Machine-learning estimates, not calculations

Task: estimate the ML-estimated HSE result for the Ti-As pair (TiSi–AsN) in beta-silicon nitride.
Answer: pairing energy (As_N⁺ + Ti_Si⁰ ⇌ (As_N–Ti_Si)⁺, > 0 is attractive) 0.46 eV

Q: What does surrogate HSE give for the Zr-Ge pair (ZrAl–GeAl) in θ-alumina (C2/m, no. 12) (remark: shallow levels aren't counted)?
A: The (2+/0) level relative to the valence band maximum is 4.37 eV.

Q: What does ML-estimated r²SCAN give for Ar interstitial migration in ZrO2 (zirconia) (P42/nmc, no. 137) (tetragonal, neutral)?
A: The migration barrier is 1.2 eV.

Q: What does surrogate HSE give for the Mg-As pair (MgHf–AsHf) in m-hafnium oxide?
A: The pairing energy (As_Hf³⁻ + Mg_Hf²⁻ ⇌ (As_Hf–Mg_Hf)⁵⁻, > 0 is attractive) is -0.9 eV.

Q: What does ML-predicted HSE give for the Si-Ba pair (SiW–BaW) in tungstenite (tungsten disulfide) (P63/mmc, no. 194)?
A: The pairing energy (Ba_W⁰ + Si_W⁰ ⇌ (Ba_W–Si_W)⁰, > 0 is attractive) is 1.54 eV.

Q: What does estimated HSE give for a vacancy of Ga next to interstitial C in wurtzite GaN (P63mc) (remark: shallow levels aren't counted)?
A: The (0/-) level relative to the valence band maximum is 1.81 eV.

Task: estimate the estimated HSE result for the La-Cl pair (LaB–ClN) in c-boron nitride.
Answer: pairing energy (EF = Ev + Eg/2, > 0 is attractive) 0.64 eV

Q: What does ML-predicted r²SCAN give for Cr migration by the interstitial mechanism in TiO2 (P42/mnm) (rutile, charge +2)?
A: The migration barrier is 1.76 eV.

Task: estimate the ML-estimated HSE result for the H-C pair (H_i–C_Hf) in HfSiO4 (hafnium silicate) (I41/amd, no. 141) (remark: shallow levels aren't counted).
Answer: (2+/+) level relative to the valence band maximum 0.06 eV

Task: estimate the ML-HSE result for Ge on Zn's site next to interstitial K in wurtzite ZnO (P63mc).
Answer: pairing energy (n-type limit, EF = Ec, > 0 is attractive) 0.18 eV

Task: estimate the estimated HSE result for the Ba-B pair (BaSi–BSi) in zinc-blende Si0.5Ge0.5 (ordered alloy phase).
Answer: pairing energy (B_Si⁻ + Ba_Si⁻ ⇌ (B_Si–Ba_Si)²⁻, > 0 is attractive) 0.31 eV

Q: What does ML-predicted r²SCAN give for Cd migration by the interstitial mechanism in LaAlO3 (R-3c) (rhombohedral, charge +2)?
A: The migration barrier is 1.13 eV.

Task: estimate the surrogate HSE result for Mg on Si's site next to interstitial H in 3C-SiC (F-43m) (remark: shallow levels aren't counted).
Answer: (+/0) level relative to the valence band maximum 0.15 eV

Task: estimate the estimated HSE result for interstitial C next to interstitial Si in diamond cubic Si (Fd-3m).
Answer: pairing energy (C_i⁰ + Si_i⁰ ⇌ (C_i–Si_i)⁰, > 0 is attractive) 3.27 eV

Q: What does ML-estimated HSE give for the F-Ga pair (F_i–Ga_Sb) in zinc-blende gallium antimonide?
A: The pairing energy (Ga_Sb²⁻ + F_i⁻ ⇌ (Ga_Sb–F_i)³⁻, > 0 is attractive) is -0.27 eV.

Q: What does surrogate HSE give for the Ti–vacancy pair (VGe–TiGe) in diamond-cubic germanium?
A: The pairing energy (Ti_Ge⁰ + V_Ge²⁻ ⇌ (Ti_Ge–V_Ge)²⁻, > 0 is attractive) is 0.95 eV.

Q: What does ML-HSE give for Nb on Sn's site next to interstitial Cr in α-SnO (P4/nmm) (remark: shallow levels aren't counted)?
A: The (2+/+) level relative to the valence band maximum is 0.29 eV.

Q: What does ML-HSE give for the P-Ba pair (PIn–BaIn) in InGaZnO4 (IGZO) (P2/m, no. 10) (ordered alloy phase)?
A: The pairing energy (Ba_In⁰ + P_In²⁺ ⇌ (Ba_In–P_In)²⁺, > 0 is attractive) is 0.79 eV.

Q: What does surrogate HSE give for the vacancy-Lu pair (VAl–LuAl) in wurtzite aluminum nitride?
A: The pairing energy (Lu_Al⁰ + V_Al⁰ ⇌ (Lu_Al–V_Al)⁰, > 0 is attractive) is 0.24 eV.

Q: What does ML-HSE give for In-vacancy-assisted migration of In-site Ni in In2O3 (indium oxide) (Ia-3, no. 206) (bixbyite, -2 charge state)?
A: The migration barrier is 2.13 eV.

Task: estimate the surrogate HSE result for the Li-I pair (LiSi–IO) in α-quartz silica (P3221, no. 154) (remark: shallow levels aren't counted).
Answer: (3+/2+) level relative to the valence band maximum 0.7 eV